* MgSiO3 (Cmcm): ML-HSE predicted bandgap 7.1 eV
* (211) Sc2RhIr surface (Fm-3m): ML-r²SCAN specific surface energy 2.1 J m-2
* orthorhombic NiGe (001) on a triclinic Mg2V2O7 (001) substrate: ML-r2SCAN+rVV10 with HSE06 band edges (remark: this method failed a lab check) E_c − E_F at the interface 0.4 eV
* C14H16O3S (P-1): ML-HSE predicted bandgap 4.3 eV
* Mo16Ni31Sb (Fmm2): ML-r²SCAN ħω_p 2.4 eV
* MgScGaS4 (Pnma): ML-r²SCAN ion-clamped dielectric constant (r²SCAN) 5.8
* (11-2) Ca2PdSb2 surface (C2/m): ML-r²SCAN specific surface energy 0.6 J m-2
* KNb0.75Sb0.25O3/Ba0.5Sr0.5HfO3 on SrHfO3(001): an ML model of a dielectric-dependent hybrid + spin-orbit coupling (remark: this method failed a lab check) ΔE_v (KNb0.75Sb0.25O3 relative to Ba0.5Sr0.5HfO3) 0.4 eV
* (131) MgCuPd2 surface (Cmcm): ML-r²SCAN WF 4.3 eV
* Rb2Th2S5 (Cmce): ML-r2SCAN+rVV10 compression modulus 53 GPa
* Ag4CaSi2Te7 (Cc), Co dopant on a Si site: ML-r2SCAN with HSE06 band edges (remark: further charges may be stable) charge-state transition level (1-/0) referenced to the VBM 0.3 eV
* Mg21Cd7Te36Se12 (Amm2): ML-r2SCAN+rVV10 ΔE_f -0.8 eV/atom
* largely disordered GaZr electrode on amorphous HfO2, interfacial oxygen 2 nm⁻²: ML-r²SCAN (remark: a learned potential made the glass; this method failed a lab check) eWF 3.7 eV
* amorphous Zr0.9B0.1O1.95/ML WS2 interface: ML-r2SCAN with hybrid band edges (remark: a learned potential made the glass; this method failed a lab check) ΔE_c (Zr0.9B0.1O1.95 relative to WS2) 1.4 eV
* crystalline Cd3Pt electrode on amorphous ZrO2, interfacial oxygen 7 nm⁻²: ML-r²SCAN (remark: a learned potential made the glass) unrelaxed W_sep 3.2 J m-2
* orthorhombic OsP2 (101)/cubic Si (100) interface, coincidence cell 2: ML-r2SCAN+rVV10 with HSE06 band edges ΔE_v (OsP2 relative to Si) -0.3 eV
* C10H10N2NaO4RePo2 (P-1): ML-HSE predicted bandgap 2.5 eV
* InAs1−xPx (x = 0.3125)/AlAs0.3125P0.1875Sb0.5, coherently strained to (001)-oriented InP: ML-HSE06 + spin-orbit coupling (remark: this method failed a lab check) ΔE_v (InAs0.6875P0.3125 relative to AlAs0.3125P0.1875Sb0.5) 0.0 eV
* Fe87Si4B5Ta4 amorphous alloy: ML-r²SCAN (remark: a learned potential made the glass) ρ 8.0 g/cc
* hexagonal ZnIn2S4 (P3m1), S-on-In antisite: ML-HSE (remark: further charges may be stable) charge-state transition level (0/1+) referenced to the VBM 0.4 eV
* (11-1) Ag4BeWO6 surface (C2): ML-r2SCAN+rVV10 specific surface energy 0.8 J m-2
* Al3In21Ga8O48 (P-1): ML-r²SCAN (remark: without LO-TO splitting) highest Γ-point phonon frequency 744 cm^-1
* Sr(OH)F (P212121): ML-r2SCAN+rVV10 G 25 GPa
* (310) MgZn2S3 surface (Cmc2_1), from the bulk band edges: ML-HSE ionisation energy 7.0 eV